Formula & Symmetry & System & Functional & Result \\
\hline
Cu3TaSe4 & P-43m & - & ML-r2SCAN, quasi-harmonic to first order & mean linear thermal expansion at 300 K by r2SCAN 13.9 10⁻⁶/K \\
Y & No. 194 & isolated As solute atom & ML-r2SCAN & heat of solution from its element -2.20 eV \\
LaCu₉Co₂ & No. 141 & - & ML-r2SCAN & formation energy -0.02 eV/atom \\
Fr2BaNb2O7 & C2/m & - & ML-r2SCAN & bulk modulus 59 GPa \\